Surrogate-model predictions for real and hypothetical materials (not simulated directly)

[ML-r²SCAN+U] SnHf₄(PO₄)₆ (No. 46), 300 K: isotopically pure lattice thermal conductivity = 0.96 W/(m K)
[ML-r²SCAN+rVV10 with HSE06 band edges] 1T-TaSe₂ contact to 1L-MoSe₂ (remark: this method failed a lab check): electron barrier = 1.13 eV
[ML-r²SCAN+rVV10 with HSE06 band edges] CoSi₂(111) contact to 1L-BiOBr (remark: this method failed a lab check): electron barrier = 0.07 eV
[ML-r²SCAN+rVV10] BiI₃(0001) (No. 176): ionization potential = 6.64 eV
[ML-r2SCAN meta-GGA] In₂MnSi (No. 225), neutral missing manganese atom, in the manganese-rich limit: defect formation energy = 0.33 eV
[ML-HSE06 + spin-orbit coupling] interface of Al₀.₁₂₅Ga₀.₈₇₅As with Al₀.₃₁₂₅Ga₀.₆₈₇₅P₀.₆₂₅Sb₀.₃₇₅, coherently strained to (001)-oriented In₀.₃₁₂₅Al₀.₆₈₇₅P (remark: this method failed a lab check): electron barrier from the first layer into the second = 0.05 eV
[ML-r2SCAN meta-GGA] ScPt₂Ag (No. 225): resistivity at 300 K = 6.8 μΩ cm
[ML-r2SCAN meta-GGA] N in Al at 450 K: free energy of segregation to grain boundaries = -0.39 eV
[ML-HSE06 hybrid DFT] amorphous As₃₃Se₆₇ (remark: a learned potential made the glass): estimated gap without tail states = 2.18 eV
[ML-r²SCAN+rVV10 with HSE06 band edges] Cu₂O(111) (cuprite structure) covered by Pd(001): electron barrier = 1.16 eV
[ML-r²SCAN+D3] amorphous Si28Ga6Te66 (remark: a learned potential made the glass): estimated gap without tail states = 1.32 eV
[ML-RPBE] Y₇Bi₃Rh₄Se₅S(0 6 1) (No. 65): adsorption energy of H by RPBE = -0.35 eV
[ML-r2SCAN meta-GGA] NaSr₂Ge₃O₈(OH) (No. 2): mean electron mass = 0.45 electron masses
[ML-r2SCAN meta-GGA] Hf₃Be₃Ga₂(0 1 0) (No. 63): work function = 3.92 eV
[ML-r2SCAN meta-GGA] BaNiPtIn₂ (No. 129): bulk modulus = 75 GPa
[ML-r2SCAN meta-GGA] SrAg₂Au₄ (No. 139): bulk modulus = 94 GPa